Machine-learning estimates, not calculations

compound & functional & remark & work of separation [J/m²] \\
\hline
Ru(10$\bar{1}$0)/In$_6$WO$_{12}$(11$\bar{2}$0) interface & ML-predicted r²SCAN+rVV10 & this method failed a lab check: work of separation & 1.8 \\
AlO$_2$H(100)/InGaSb$_2$(001) [zincblende (100)] interface & ML-predicted r²SCAN+rVV10 & - & 0.41 \\
V$_3$B$_2$(201)/TiCoSb(110) interface & ML-predicted r²SCAN+rVV10 & this method failed a lab check: work of separation & 3.95 \\
Ge(110)/InN(11$\bar{2}$0) interface & ML-predicted r²SCAN+rVV10 & - & 1.8 \\
Cr(110) on AlN(11−20) (wurtzite structure) & ML-predicted r²SCAN+rVV10 & this method failed its lab check & 2.6 \\
perovskite CaSnO$_3$(010)/InN(10$\bar{1}$0) interface & ML-predicted r²SCAN+rVV10 & - & 1.47 \\
Sc$_3$InN(100)/ScGe(111) interface & ML-predicted r²SCAN+rVV10 & - & 2.37 \\
Fm-3m PaN(100) on P63/mmc MgMoN2(0001) & ML-predicted r²SCAN+rVV10 & this method failed a lab check: work of separation & 1.38 \\
Ir(111)/zinc blende-type SiC(110) & ML-predicted r²SCAN+rVV10 & this method failed its lab check & 4.14 \\
TiSi(001)/KLaO$_2$(0001) interface & ML-predicted r²SCAN+rVV10 & this method failed a lab check: work of separation & 0.58 \\
I4/mcm Zr2Ni(101) on Cmcm InI(111) & ML-predicted r²SCAN+rVV10 & this method failed a lab check: work of separation & 1.77 \\
Cu$_3$Sn(001)/Sr$_2$PdO$_3$(001) interface & ML-predicted r²SCAN+rVV10 & this method failed a lab check: work of separation & 0.7 \\
PtSi(100)/Ti$_2$Se(110) interface & ML-predicted r²SCAN+rVV10 & - & 3.54 \\
Pbcn V2C(010) on P41212 TeO2(101) & ML-predicted r²SCAN+rVV10 & this method failed a lab check: work of separation & 3.62 \\
Y$_2$BiO$_2$(101)/Te$_2$SO$_7$(110) interface & ML-predicted r²SCAN+rVV10 & this method failed a lab check: work of separation & 1.08 \\
ZrSiSe(001)/BaSiF$_6$(10$\bar{1}$0) interface & ML-predicted r²SCAN+rVV10 & this method failed a lab check: work of separation & 0.25 \\
VNi$_3$(001)/CsS(011) interface & ML-predicted r²SCAN+rVV10 & this method failed a lab check: work of separation & 1.49 \\
Zr$_5$Te$_4$(100)/Ru$_2$Si(010) interface & ML-predicted r²SCAN+rVV10 & - & 2.2 \\
CuAu(001)/Zr$_2$Si(001) interface & ML-predicted r²SCAN+rVV10 & - & 3.88 \\
Fm-3m KF(100) on Fm-3m BaS(100) & ML-predicted r²SCAN+rVV10 & - & 0.37 \\
Co$_2$MnGe(110)/KLaTe$_2$(10$\bar{1}$4) interface & ML-predicted r²SCAN+rVV10 & this method failed a lab check: work of separation & 1.16 \\
Pbam Ti9Se2(010) on Fm-3m BaSe(100) & ML-predicted r²SCAN+rVV10 & this method failed a lab check: work of separation & 0.91 \\
IrSi(101)/Rb$_2$Se(110) interface & ML-predicted r²SCAN+rVV10 & this method failed a lab check: work of separation & 0.93 \\
LiBr(100)/Sr$_2$TiO$_4$(110) interface & ML-predicted r²SCAN+rVV10 & - & 0.53 \\